Estimated by a model fitted to DFT

surrogate HSE06 run on SiO2, mobile interstitial Y, q = +1, α-quartz finished: migration barrier = 0.46 eV
ML-HSE06 run on ZrO2 in P21/c, carbon migration by the vacancy mechanism, monoclinic, on O's site, paired with a vacancy of O, charge +2 finished: kinetic barrier to long-range diffusion = 2.16 eV
ML-estimated HSE06 run on 3C-SiC, 1NN complex of one La atom in place of a host C atom with S substituting for C finished: binding energy (positive if they attract) (La_C(0) + S_C(+2) → La_C–S_C(+2)) = 0.3 eV
ML-HSE06 run on α-Al2O3, Ca on Al's site next to Mn on Al's site (remark: shallow levels aren't counted) finished: 0/-1 transition level relative to the CBM (downward) = 5.41 eV
surrogate r2SCAN run on HfO2, diffusing N interstitials [-3], monoclinic finished: migration barrier = 2.07 eV
surrogate HSE06 run on silicon, Se on the Si site paired with a Cu interstitial finished: binding energy for E_F pinned at the conduction band's bottom = 0.78 eV
ML-predicted HSE06 run on 2H-AlN, nearest-neighbour pair of a single Cr interstitial and the N interstitial (remark: shallow levels aren't counted) finished: location of ε(-2/-3) above the valence band edge = 5.33 eV
estimated HSE06 run on beta-Ga2O3 in C2/m, Sn on the Ga sublattice next to La at a site normally held by Ga (remark: shallow levels aren't counted) finished: +2/+1 thermodynamic level (from VBM) = 0.32 eV